Estimates, from a fitted model

# ML-estimated formation enthalpy [eV/atom]
BiTeF, -1.13
Pd4Lu3, -0.97
VH5, 0.07
LiOK, -1.64
BiTe0.93S0.07I, -0.28
Sr15Al4, -0.12
Ca4AgClO4, -2.76
CrNiMg2O6 (I4/m, tetragonal), -2.19
Mg24Ho5, -0.05
Er2S2O (P-3m1), -2.98
C14 Mg2Tm, -0.10
PBr4, -0.44
Ce2.9Pr0.1TiO0.87, -1.11
AsH4ClO4, -1.04
Cu6Li2P5H3O21, -1.87
MoBa2O5, -2.80
PrHg2, -0.56
DySi4Mo2Rh2, -0.73
Mo5N3, -0.34
RuGe2 (Pnnm), -0.27
Li3H7Ru (P42/mnm, tetragonal), -0.35
EuBr3, -2.03
TaH, -0.18
Ba0.89Fe0.11O, -2.71